Properties predicted by machine learning for possibly hypothetical materials (not first-principles results)

Formula, Symmetry, Method, Phonon cutoff frequency [cm^-1]
FeP2, I4122, ML-r²SCAN, 499
AgIn3As2Se2, P-4m2, ML-r²SCAN, 237
Mn₂V₃Rh₂WO₁₃, Fd3̄m, ML-r2SCAN+U, 792
Cd₂MnHfO₆, P2₁/c, ML-r2SCAN+U, 759
europium tantalate (EuTaO₄), C2, ML-r²SCAN, 829
RbLaZnSe₃, P2₁/m, ML-r2SCAN+rVV10, 235
Ga₃CuSn₂Te₈, Pc, ML-r²SCAN, 228
C18H12CuN2O2, P21/c, ML-r²SCAN, 3274
Sr₂TiSnO₆, P1, ML-r²SCAN, 817
Rb₂Gd₄Li₄S₉, P1, ML-r²SCAN, 420
SrY₃SbAs₃Pd₄, Fmm2, ML-r²SCAN, 227
C₇H₄ONBr, P2₁, ML-r2SCAN+rVV10, 3280
Mg₂HfO₄, Fd3̄m, ML-r²SCAN, 780
MnO2, C2/c, ML-r2SCAN+U, 794
Y₃Ni₆Zn₂, Im3̄m, ML-r²SCAN, 264
Fr₂Zr(PO₄)₂, P3̄m1, ML-r2SCAN+U, 1219
Cd₉Te₃Se₄O₂, P2₁/m, ML-r2SCAN+rVV10, 460
AgIn5S8, R-3m, ML-r2SCAN+rVV10, 350
Dy₂S₂(CN₂), P3̄m1, ML-r²SCAN, 2173
In5Hg3, P63/mcm, ML-r²SCAN, 137
BiIrTe, P2₁3, ML-r²SCAN, 193
SbCl₂F₅, Immm, ML-r2SCAN+rVV10, 754
magnesium gallium selenide (MgGa₂Se₄), P4̄2m, ML-r²SCAN, 332
Rb₄OCl₂, I4/mmm, ML-r2SCAN+rVV10, 338
Al₅As₄, I4/m, ML-r²SCAN, 362
LiTlOsCl₆, P3̄1c, ML-r2SCAN+rVV10, 367
NaLi₄AuO₄, C2/m, ML-r²SCAN, 713
K₂Li₃Si₂P₃O₁₄, Pc, ML-r²SCAN, 1253
Nb6V7Cu2O24, R32, ML-r2SCAN+U, 768
Eu4OF6, P63mc, ML-r2SCAN+rVV10, 465
KNaAl2Ge4O12, P3m1, ML-r²SCAN, 971
Zr₁₁Si₃Mo₆C₉, Imm2, ML-r²SCAN, 697